# Output of a DFT surrogate (not simulated directly)

## Ge2PrSc2 (I4/mmm, No. 139), (112)-oriented surface
ML-r2SCAN results
surface energy γ: 1.20 J/m2

## anatase-type TiO2(001)/Cu3Au(111) interface
ML-r2SCAN+rVV10 with HSE06 band edges results
electron injection barrier: 0.22 eV

## ordered HfGa1.5Al0.5 (P6_3/mmc, No. 194), (11-20)-oriented surface
ML-r2SCAN results
electron work function: 4.35 eV

## LaZn/GaP(100) interface
ML-r2SCAN with HSE06 band edges results
remark: this method failed a lab check
electron injection barrier: 0.84 eV

## CrK3Mn2P3 (Cmme, No. 67)
ML-r2SCAN+rVV10 results
bulk modulus B: 28.5 GPa

## CoFe3Pb (Pm-3m, No. 221)
ML-r2SCAN results
bulk modulus B: 129 GPa

## Al29Ga4La2 (P321, No. 150)
ML-r2SCAN results
rigidity modulus: 30.8 GPa

## In2O3-ZnO-WO3-Nb2O5 glass (24.4 mol% ZnO, 22.9 mol% WO3 and 5.3 mol% Nb2O5, balance In2O3)
ML-r2SCAN+rVV10 results
remark: a learned potential made the glass
Young's modulus E: 92 GPa

## C19H14O2 (P-1, No. 2), H_C + C_H antisite pair, charge: 0
ML-r2SCAN results
total energy change on exchanging the positions of two nearby atoms: 0.80 eV

## DyNaSe2 (R-3m, No. 166), Sb_Se
ML-r2SCAN+rVV10 with HSE06 band edges results
remark: further charges may be stable; 4f levels left out
ε(0/-) − Ev: 1.13 eV

## BaCO3 (Cmcm)
ML-r2SCAN results
static k value: 8.1

## AuAl2(111)–ZrNCl monolayer interface
ML-r2SCAN+rVV10 results
unrelaxed work of separation W_sep: 0.36 J/m2

## AlCdNaP2 (P2/m, No. 10)
ML-r2SCAN results
static k value: 15.0

## Ta2O5-doped SiO2 glass (17 mol% Ta2O5)
ML-HSE06 results
remark: a learned potential made the glass
predicted band gap (tail states included): 5.35 eV

## Hf6MgIn3BiN8 (Pmmm)
ML-r2SCAN+rVV10 results
bulk modulus B: 106 GPa

## Ni14Au8Mg20Cd19S14 (I-4m2)
ML-r2SCAN+rVV10 results
formation energy per atom: -0.62 eV atom⁻¹